Estimated by a model fitted to DFT

film of Zr(0001) (P6₃/mmc) on Y₅Ge₃(101̄0) (P6₃/mcm)
functional: ML-predicted r2SCAN+rVV10
work of separation: 2.91 J/m²

film of ZrH₂(101) (I4/mmm) on ThO₂(111) (Fm3̄m)
functional: ML-predicted r2SCAN+rVV10
remark: this method failed a lab check: work of separation
work of separation: 0.87 J/m²

P-3m1 PtSe2(0001) on C2/c Bi2Ti4O11(20-1)
functional: ML-predicted r2SCAN+rVV10
remark: this method failed a lab check: work of separation
work of separation: 0.28 J/m²

P-3m1 La2O3(0001) on P63/m Si3N4(11-20)
functional: ML-predicted r2SCAN+rVV10
work of separation: 1.85 J/m²